Surrogate-model predictions for known or invented materials (not calculations).

P6/mmm VB2(10-11) on I4/mmm WSi2(001) by ML-r2SCAN+rVV10 (remark: this method failed a lab check) -> separation work 3.1 J m-2
glassy As<sub>27</sub>Ge<sub>11</sub>Se<sub>38</sub>Te<sub>24</sub> by ML-HSE06 hybrid DFT (remark: a learned potential made the glass) -> estimated band gap excluding tail states 1.8 eV
In0.625Al0.25Ga0.125As/Zn0.3125Cd0.125Mg0.5625S0.375Se0.625 on InP(001) by ML-HSE06 + spin-orbit coupling (remark: this method failed a lab check) -> hole barrier from In<sub>0.625</sub>Al<sub>0.25</sub>Ga<sub>0.125</sub>As into Zn<sub>0.3125</sub>Cd<sub>0.125</sub>Mg<sub>0.5625</sub>S<sub>0.375</sub>Se<sub>0.625</sub> 1.4 eV
Ag<sub>2</sub>CdSiTe<sub>3</sub>Se in Cm by ML-HSE06+D3 -> estimated energy band gap 1.2 eV
Nd7Mo7O30 in R-3, at 300 K by ML-r2SCAN meta-GGA -> κ<sub>L</sub> (isotopically pure) 1.8 W/(m K)
Ca<sub>3</sub>NbO<sub>6</sub> in R-3 by ML-r2SCAN meta-GGA (remark: without LO-TO splitting) -> highest phonon wavenumber at q = 0 (without LO–TO splitting) 709 1/cm
Fd-3m HfMo2(111) on P21/c Ba2TiO4(001) by ML-r2SCAN+rVV10 (remark: this method failed a lab check) -> separation work 1.7 J m-2
glassy 37Ta<sub>2</sub>O<sub>5</sub>–34Nb<sub>2</sub>O<sub>5</sub>–29La<sub>2</sub>O<sub>3</sub> (mol%) by ML-r2SCAN with HSE06's shift (remark: a learned potential made the glass; this method failed a lab check) -> estimated optical band gap E<sub>g</sub> from the Tauc plot 4.6 eV